Neither calculated nor measured, every value below is a machine-learned model's estimate of what the named method would find. Some random noise has been added.

Estimated binding energy Eb for neutral pair from neutral constituents (positive means attraction) for a Fe interstitial defect next to substitutional Br in diamond-cubic Ge (ML-predicted HSE06 hybrid DFT): 1.9 eV.
For the interface between Pd(111) and HfO₂(210) (polar orthorhombic hafnia type) containing 0.94 ML of Mg (remark: not checked against measurements), ML-predicted r2SCAN meta-GGA gives the separation energy per unit area (after relaxation, impurity kept on the side that minimizes the energy) as 1.26 J/m^2.
In ML-predicted HSE06 hybrid DFT, the binding energy of the complex (isolated defects minus complex) for neutral defects associated with a niobium–sulfur defect pair (Nb(C)–S(i)) in C (carbon) (Fd-3m) is 5.99 eV.
At the ML-predicted r2SCAN meta-GGA level, the interfacial work of separation for an interface holding C at a dose of 7.7e14 cm^-2 between Pd(001) and ZrO₂(101) (tetragonal zirconia type) (remark: not checked against measurements) is 0.6 J/m^2.
Using ML-predicted HSE06 hybrid DFT, we find that the pair binding energy for neutral pair from neutral constituents (isolated defects minus complex) for a pair made of interstitial Zr and P on the Zr site ($\mathrm{Zr_{i}}$–$\mathrm{P_{Zr}}$) in baddeleyite (O$_2$Zr) is 3.9 eV.
With exchange and correlation described by ML-predicted r2SCAN meta-GGA, the segregation energy (energy change on moving the dopant from inside the semiconductor to its most stable interface site) for Sn on a host lattice site where Gd₅Si₃ meets Si(111) (remark: an idealized interface) is about -0.9 eV.
